Neural-network predictions for real and hypothetical materials

With ML-r2SCAN, we obtain for the AlP(110)/Pt3Sn interface a γ_int of -0.02 J/m^2.

Calculations on the Ge(100)/LaRh3 interface with ML-r2SCAN yield a γ_int of -0.61 J/m^2.